Estimates from a network trained on simulations (not calculations):

Q: What does ML-DFT (r2SCAN) give for B2K3LaO6 in C2?
A: The average electron effective mass is 0.60 m0.

Q: What does ML-r2SCAN+rVV10 give for 1L-MoTe2/HfN(100)?
A: The unrelaxed work of separation W_sep is 1.43 J m⁻².

Q: What does ML-r2SCAN+rVV10 with HSE06 band edges give for zirconium at the zinc position in BeTe2Zn in Pmn21 (remark: further charges may be stable)?
A: The (1-/0) CTL above the VBM is 1.87 eV.

Task: estimate the ML-r2SCAN+rVV10 result for 1L-Bi2Te3/NbN(100).
Answer: unrelaxed work of separation W_sep 1.02 J m⁻²

Task: estimate the ML-hybrid DFT (HSE06) result for C6CoCs2LiN6 in P21/c.
Answer: high-frequency dielectric constant 2.38

Task: estimate the ML-r2SCAN with HSE06 band edges result for nickel at the zinc position in Ba5Hg2Mg3P10Zn5 in Cmm2 (remark: further charges may be stable).
Answer: (0/1+) CTL above the VBM 0.17 eV

Task: estimate the ML-hybrid DFT (HSE06) result for BiO4V(010) in P21/m (from the bulk band edges).
Answer: ionization potential (IP) 8.02 eV

Task: estimate the ML-HSE06+SOC result for In0.375Ga0.625As0.3125Sb0.6875/Zn0.3125Cd0.6875Se0.9375Te0.0625 on Zn0.125Cd0.875Se(001) (remark: this method failed a lab check).
Answer: barrier height for holes going from In0.375Ga0.625As0.3125Sb0.6875 to Zn0.3125Cd0.6875Se0.9375Te0.0625 1.28 eV